Estimates from a network trained on simulations:

With ML-HSE06, we obtain for a cadmium self-interstitial (Cd_i) in CdTe in P63mc, #186 (remark: further charges may be stable) a charge-state transition level (0/+1) referenced to the VBM of 1.30 eV. Calculations on fluorine replacing selenium (F_Se) in K2PtSe2 in Cmc21, #36 with ML-r2SCAN with HSE06 band edges (remark: further charges may be stable) yield a charge-state transition level (0/+1) referenced to the VBM of 0.80 eV. With ML-HSE06, we obtain for chromium replacing titanium (Cr_Ti) in monoclinic Ba2TiO4 (remark: further charges may be stable) a charge-state transition level (0/+1) referenced to the VBM of 2.56 eV. Calculations on Re on Mo's site in BaMo4O8(PO4)2 in I-42m with ML-HSE06 (remark: further charges may be stable) yield a charge-state transition level (0/+1) referenced to the VBM of 1.03 eV. With ML-HSE06, we obtain for hydrogen at an interstitial site (H_i) in CaZn2WN4 in Pmn21, #31 (remark: further charges may be stable) a charge-state transition level (0/+1) referenced to the VBM of 2.73 eV. With ML-DD-RSH-CAM, we obtain for a strontium self-interstitial (Sr_i) in Sr3P2H4 in P21/m, #11 (remark: further charges may be stable) a charge-state transition level (0/+1) referenced to the VBM of 2.29 eV. With ML-HSE06, we obtain for sulfur replacing nitrogen (S_N) in C3N4 in P31c, #159 (remark: further charges may be stable) a charge-state transition level (0/+1) referenced to the VBM of 2.97 eV. Calculations on a radium self-interstitial (Ra_i) in Ba3Ra3Hf2Zr2S14 in I4/mmm, #139 with ML-r2SCAN with HSE06 band edges (remark: further charges may be stable) yield a charge-state transition level (0/+1) referenced to the VBM of 1.55 eV. Calculations on an oxygen vacancy defect (v_O) in Ca2TiO4 in I4/mmm, #139 with ML-r2SCAN with HSE06 band edges (remark: further charges may be stable) yield a charge-state transition level (0/+1) referenced to the VBM of 3.55 eV. With ML-r2SCAN with HSE06 band edges, we obtain for lithium on the protactinium site (Li_Pa) in Li4PaNb3O12 in R3, #146 (remark: further charges may be stable) a charge-state transition level (0/+1) referenced to the VBM of 1.59 eV. With ML-r2SCAN+rVV10 with HSE06 band edges, we obtain for N on S's site in GeSeS in Cc (remark: further charges may be stable) a charge-state transition level (0/+1) referenced to the VBM of 0.42 eV. With ML-HSE06, we obtain for aluminum replacing zirconium (Al_Zr) in ordered Zr0.5Ti0.5O2 in P2/c, #13 (remark: further charges may be stable) a charge-state transition level (0/+1) referenced to the VBM of 0.73 eV. Calculations on Al on Zn's site in CaZn3O4 in Cm with ML-DD-RSH-CAM (remark: further charges may be stable) yield a charge-state transition level (0/+1) referenced to the VBM of 4.44 eV. With ML-DD-RSH-CAM, we obtain for W on Ta's site in SnTa2O6 in C2/c (remark: further charges may be stable) a charge-state transition level (0/+1) referenced to the VBM of 1.83 eV. With ML-r2SCAN+rVV10 with HSE06 band edges, we obtain for germanium replacing arsenic (Ge_As) in MgScAsTe in R3m, #160 (remark: further charges may be stable) a charge-state transition level (0/+1) referenced to the VBM of 0.01 eV. With ML-DD-RSH-CAM, we obtain for tellurium on the zinc site (Te_Zn) in Zn3Se2Te in Cc, #9 (remark: further charges may be stable) a charge-state transition level (0/+1) referenced to the VBM of 1.08 eV. With ML-r2SCAN with HSE06 band edges, we obtain for arsenic replacing germanium (As_Ge) in Mg2Ge in Fm-3m, #225 (remark: further charges may be stable) a charge-state transition level (0/+1) referenced to the VBM of 0.52 eV. With ML-HSE06, we obtain for interstitial H in Si in Fd-3m (remark: further charges may be stable) a charge-state transition level (0/+1) referenced to the VBM of 0.78 eV. Calculations on Tm on Ba's site in BaZn2O3 in Immm with ML-HSE06 (remark: further charges may be stable; 4f levels left out) yield a charge-state transition level (0/+1) referenced to the VBM of 3.15 eV. With ML-r2SCAN+rVV10 with HSE06 band edges, we obtain for a tungsten self-interstitial (W_i) in W2MoS6 in P-6m2, #187 (remark: further charges may be stable) a charge-state transition level (0/+1) referenced to the VBM of 1.02 eV. Calculations on C on O's site in SiO2 in I-42d with ML-DD-RSH-CAM (remark: further charges may be stable) yield a charge-state transition level (0/+1) referenced to the VBM of 3.83 eV. Calculations on C on O's site in Ca3WO6 in R-3 with ML-HSE06 (remark: further charges may be stable) yield a charge-state transition level (0/+1) referenced to the VBM of 3.34 eV. Calculations on tellurium replacing arsenic (Te_As) in GaAs in F-43m, #216 with ML-HSE06 (remark: further charges may be stable) yield a charge-state transition level (0/+1) referenced to the VBM of 1.40 eV. With ML-r2SCAN with HSE06 band edges, we obtain for silver replacing magnesium (Ag_Mg) in MgHgSi2P4 in I-4, #82 (remark: further charges may be stable) a charge-state transition level (0/+1) referenced to the VBM of 0.20 eV. With ML-r2SCAN with HSE06 band edges, we obtain for a tin vacancy defect (v_Sn) in NaLiGa2Sn2 in C2, #5 (remark: further charges may be stable) a charge-state transition level (0/+1) referenced to the VBM of 0.03 eV. With ML-HSE06, we obtain for nickel replacing cadmium (Ni_Cd) in ordered Mg0.5Cd0.5O in Cm, #8 (remark: further charges may be stable) a charge-state transition level (0/+1) referenced to the VBM of 0.92 eV. With ML-HSE06, we obtain for hydrogen at an interstitial site (H_i) in GeS2 in R-3m, #166 (remark: further charges may be stable) a charge-state transition level (0/+1) referenced to the VBM of 1.57 eV. With ML-r2SCAN with HSE06 band edges, we obtain for chlorine replacing sulfur (Cl_S) in Sb2S3 in Pbcn, #60 (remark: further charges may be stable) a charge-state transition level (0/+1) referenced to the VBM of 1.71 eV. Calculations on oxygen replacing nitrogen (O_N) in Cu(C4H4N2)(SCN) in P21, #4 with ML-DD-RSH-CAM (remark: further charges may be stable) yield a charge-state transition level (0/+1) referenced to the VBM of 2.10 eV. With ML-r2SCAN with HSE06 band edges, we obtain for lithium at an interstitial site (Li_i) in NbON in P21/c, #14 (remark: further charges may be stable) a charge-state transition level (0/+1) referenced to the VBM of 2.74 eV. With ML-DD-RSH-CAM, we obtain for interstitial S in Mg4Se3S in Pmn21 (remark: further charges may be stable) a charge-state transition level (0/+1) referenced to the VBM of 1.09 eV. With ML-r2SCAN with HSE06 band edges, we obtain for chromium replacing silicon (Cr_Si) in BaSi(PO4)2 in C2/m, #12 (remark: further charges may be stable) a charge-state transition level (0/+1) referenced to the VBM of 1.17 eV.